Approximate values from a learned model for possibly hypothetical materials (not first-principles results).

| Crystal | Space group | System | Theory | Remark | Result |
|---|---|---|---|---|---|
| Ag3S4Te8 | C2/m | (11-1) surface | ML-r²SCAN+rVV10 | - | surface energy γ 0.31 J m⁻² |
| V4Rh5 | I4/mmm | - | ML-r2SCAN | - | B0 235 GPa |
| Y2Hf2Ti5MnPd9 | P1 | - | ML-r2SCAN | - | estimated E_gap 0.00 eV |
| TlNiF4 | C2/c | - | ML-r²SCAN+U and HSE06 | - | εs 11.1 |
| a-As9Sb3Ge88 | - | - | ML-HSE06 | a learned potential made the glass | estimated band gap excluding tail states 1.51 eV |
| a-Si37As33Te26Se4 | - | - | ML-r²SCAN+D3 | a learned potential made the glass | formation energy per atom 0.01 eV atom⁻¹ |
| Mg(NO3)2·2H2O | P21/c | - | ML-r²SCAN and r²SCAN+rVV10 | - | εs 4.57 |
| a-La0.74B0.14Al0.12O0.863N0.425 | - | - | ML-r2SCAN | a learned potential made the glass | εs 24.8 |
| La3Nb10V19Co3Sn3(010) slab | C222 | - | ML-RPBE | - | O adsorption energy (RPBE) -1.73 eV |
| Zr2RuZn(102) slab | P4/mmm | - | ML-r2SCAN | - | work function φ 4.11 eV |
| NbO_x-inserted amorphous SiO2/HfO2 | - | - | ML-r2SCAN | a learned potential made the glass; this method failed a lab check; the HfO2 is largely crystalline | ΔVt -0.238 V |
| single-layer GeSe/Y(0001) | - | - | ML-r²SCAN+rVV10 | - | rigid work of separation 4.29 J m⁻² |
| In2Ge3O9 | P63/m | - | ML-r2SCAN | - | direction-averaged coefficient of linear thermal expansion (CLTE) at room temperature 2.5 ppm/K |
| Hg5Bi5Te6Se9 | C2/c | - | ML-r²SCAN+rVV10 | without LO-TO splitting | highest phonon wavenumber at q = 0 (without LO–TO splitting) 202 cm⁻¹ |
| CaRh2P(111) slab | Cmcm | - | ML-r2SCAN | - | work function φ 3.81 eV |
| MgBeInAsTe2 | P63mc | - | ML-TASK | - | estimated E_gap 2.29 eV |